Approximate values: calculated results with some random noise added.

With approximate HSE06, the ε(2+/0) − E<sub>v</sub> for F on O's site next to F on O's site in wurtzite BeO (P63mc) is about 6.8 eV.
Applied to Ta hopping between interstitial positions in monoclinic HfO<sub>2</sub> (P2<sub>1</sub>/c, no. 14, 5+ charge state), approximate r2SCAN gives the migration barrier along [1 0 1] as 2.2 eV.
Method: approximate HSE06+SOC; property: conduction band lineup (second layer measured from the first layer); structure: the Ga<sub>0.6875</sub>Al<sub>0.3125</sub>P/AlP heterojunction grown on AlP(110); value: about -0.43 eV.
Within approximate HSE06+SOC, the conduction band lineup (second layer measured from the first layer) for the MgSe<sub>0.375</sub>S<sub>0.625</sub>/CdSe<sub>0.0625</sub>S<sub>0.9375</sub> heterojunction grown on InP(110) comes to about -1.35 eV.
The approximate HSE06+SOC prediction for the valence band lineup (first layer measured from the second layer) of the Hg<sub>0.125</sub>Zn<sub>0.375</sub>Cd<sub>0.5</sub>S<sub>0.4375</sub>Se<sub>0.5625</sub>/Hg<sub>0.1875</sub>Mg<sub>0.8125</sub>S<sub>0.75</sub>Te<sub>0.25</sub> heterojunction grown on InP(001) is about 0.0 eV.
